Within ML-r²SCAN+rVV10, V(Li)^{0} in BiLi3Te4 (space group C2/m) is found to have a vacancy-induced Δμ_tot of 0.003 Bohr magnetons. In2La6SeTe3 (space group C2/m) was studied in ML-r²SCAN+rVV10, where its ħω_p (max) equals 2.11 eV. Ba2Ge2Si (space group R-3m) was studied in ML-r²SCAN+rVV10, where its Debye characteristic temperature equals 234 K. Cl8Ga2NaRb (space group R-3) was studied in ML-r²SCAN+rVV10, where its m_h (∥ ab) equals 10.2 mₑ.